# Learned estimates of DFT results for known or invented materials

We ran ML-r2SCAN meta-GGA on the (221̄) C₈H₄Br₂O₂ surface (C2/c) and found that its ionization energy is 5.86 eV.

When YbAs₂S₄ (Pnma) is calculated with ML-r2SCAN meta-GGA, the bulk modulus is 30.0 GPa.

We ran ML-HSE06 hybrid DFT on EuHf(PO₄)₂ (C2/m) and found that its estimated band gap is 2.94 eV.

We ran ML-HSE06 + spin-orbit coupling on the junction between Cd₀.₉₃₇₅Zn₀.₀₆₂₅Te and Hg₀.₆₈₇₅Zn₀.₀₆₂₅Cd₀.₂₅Te, coherently strained to (001)-oriented Zn₀.₁₈₇₅Cd₀.₈₁₂₅Te (remark: this method failed a lab check) and found that its hole barrier from the first layer into the second is -0.33 eV.

We ran ML-r2SCAN+U and HSE06 on MnAl₂Co₃F₁₅ (C2/c) and found that its static permittivity is 6.13.

We ran ML-r2SCAN meta-GGA on a dilute Al dopant in fcc Co and found that its heat of solution from its element is -0.96 eV.

When the junction between In₀.₅Ga₀.₅As₀.₂₅P₀.₇₅ and In₀.₆₈₇₅Ga₀.₃₁₂₅As₀.₅P₀.₅, coherently strained to (001)-oriented AlAs₀.₀₆₂₅P₀.₉₃₇₅ is calculated with ML-HSE06 + spin-orbit coupling (remark: this method failed a lab check), the electron barrier from the first layer into the second is -0.32 eV.

When Li₂AgBiBr₆ (C2) is calculated with ML-r2SCAN+rVV10, the mean electron mass is 0.87 m_e.

We ran ML-r2SCAN+rVV10 with HSE06 band edges on single-layer SnO on a Sb(0001) electrode (remark: this method failed a lab check) and found that its electron barrier is 1.86 eV.

We ran ML-HSE06 hybrid DFT on amorphous S29Se71 (remark: a learned potential made the glass) and found that its estimated gap without tail states is 2.49 eV.

When the (11-20) surface of NaGaS2 (P3m1) is calculated with ML-r2SCAN+rVV10, the surface energy is 0.39 J/m2.

When the junction between PbSn₀.₂₅Hf₀.₇₅O₃ and KNbO₃, coherently strained to (001)-oriented Ba₀.₅Pb₀.₅Sn₀.₅Ti₀.₅O₃ is calculated with an ML model of a dielectric-dependent hybrid + spin-orbit coupling (remark: this method failed a lab check), the electron barrier from the first layer into the second is -1.16 eV.

When monolayer PbI2 on Sb(01-12) is calculated with ML-r2SCAN+rVV10 with HSE06 band edges (remark: this method failed a lab check), the electron barrier is -0.01 eV.

When Ca2Zn(OH)6 (R3) is calculated with ML-r2SCAN+U and HSE06, the electronic permittivity is 2.73.

When selenium in copper at 550 K is calculated with ML-r2SCAN meta-GGA, the free energy of segregation to grain boundaries is -0.82 eV.

When largely disordered Ru3Lu on amorphous ZrO2 with 4.5 O/nm² between them is calculated with ML-r2SCAN meta-GGA (remark: a learned potential made the glass; this method failed a lab check), the effective work function is 4.12 eV.

When TiN(100) [Fm3̄m] on CdAs₂(100) [I4₁22] is calculated with ML-r2SCAN+rVV10 with HSE06 band edges (remark: this method failed a lab check), the electron barrier is 0.14 eV.

When Ni₆Bi₃Sb₃Ru₂ (Pm) is calculated with ML-r2SCAN meta-GGA, the plasma frequency is 3.46 eV.

When an YZn₃/Ge(100) Schottky contact is calculated with ML-r2SCAN meta-GGA, the interface energy is 0.23 J/m².

We ran ML-r2SCAN+rVV10 on single-layer Bi₂Te₃ on a TiN(100) electrode and found that its unrelaxed work of separation is 0.65 J/m².

We ran ML-r2SCAN+rVV10 with HSE06 band edges on Ba₄As₂O(001) [I4/mmm] on In₂O₃(110) [Ia3̄] and found that its valence offset (film less substrate) is 2.81 eV.

We ran ML-r2SCAN meta-GGA on Be₅Zn₁₀Sn₈PdO₃₂ (R3̄m) (absolute temperature 300 K) and found that its isotopically pure lattice thermal conductivity is 10.6 W/(m K).

When the (10-13) surface of TlScMo2O8 (P-3m1) is calculated with ML-r2SCAN meta-GGA, the ionization energy is 7.72 eV.

We ran ML-r2SCAN meta-GGA on Sn₃Pt on amorphous ZrO₂ (remark: a learned potential made the glass) and found that its unrelaxed work of separation is 0.45 J/m².